- Au₃Mo on top of a-HfO₂: ML-DFT-r2SCAN (remark: a learned potential made the glass; this method failed a lab check) gate electrode EWF 4.59 eV